Output of a DFT surrogate (not simulated directly)

Formula & Symmetry & Functional & Energy of the lowest-lying plasmon [eV] \\
\hline
Li$_{10}$HfMn$_9$Sn$_6$Pd$_6$ & P-4, #81 & ML-DFT (r2SCAN) & 13.0 \\
Hf$_3$Be$_3$NiSbPd & F-43m, #216 & ML-DFT (r2SCAN) & 17.4 \\
Ca$_4$Sn$_6$Ge$_3$Pd$_2$ & Cm, #8 & ML-DFT (r2SCAN) & 13.3 \\
HfCuBiSn & P6$_3$mc, #186 & ML-DFT (r2SCAN) & 14.9 \\
SbZr$_2$As$_3$ & Immm, #71 & ML-DFT (r2SCAN) & 18.0 \\
CaCu$_5$P$_2$ & Immm, #71 & ML-DFT (r2SCAN) & 16.3 \\
Mg$_2$Pd$_6$ZnSi & R-3m, #166 & ML-DFT (r2SCAN) & 11.8 \\
Y$_5$In$_4$Co$_4$Ni$_2$Pb$_8$ & R-3m, #166 & ML-DFT (r2SCAN) & 13.1 \\